Q: What does ML-r2SCAN give for Mn5Hf2B4 in Fmmm?
A: The rms Fermi velocity ⟨v_F²⟩^(1/2) is 2.68 ×10⁵ m/s.

Q: What does ML-r2SCAN give for Ag2Pd4ZrY in P-6m2?
A: The rms Fermi velocity ⟨v_F²⟩^(1/2) is 5.12 ×10⁵ m/s.

Q: What does ML-r2SCAN give for Hg2Ni6P in P-62m?
A: The rms Fermi velocity ⟨v_F²⟩^(1/2) is 3.48 ×10⁵ m/s.

Task: estimate the ML-r2SCAN result for Ir3Ga2Co3 in C2/m.
Answer: rms Fermi velocity ⟨v_F²⟩^(1/2) 4.00 ×10⁵ m/s

Q: What does ML-r2SCAN give for Y8Ge4Ru9Pt3 in Imm2?
A: The rms Fermi velocity ⟨v_F²⟩^(1/2) is 2.59 ×10⁵ m/s.

Q: What does ML-r2SCAN give for PtYSi4 in Imm2?
A: The rms Fermi velocity ⟨v_F²⟩^(1/2) is 6.89 ×10⁵ m/s.

Task: estimate the ML-r2SCAN result for Zn2RuBaGe in P4/mmm.
Answer: rms Fermi velocity ⟨v_F²⟩^(1/2) 5.22 ×10⁵ m/s

Task: estimate the ML-r2SCAN result for NiSc2Si3 in Pmmn.
Answer: rms Fermi velocity ⟨v_F²⟩^(1/2) 3.96 ×10⁵ m/s